Machine-learning estimates for materials that may not exist (not simulated directly)

[ML-r2SCAN+rVV10] amorphous Hf71Si16Sr13 oxide (remark: a learned potential made the glass): formation energy = -3.58 eV/atom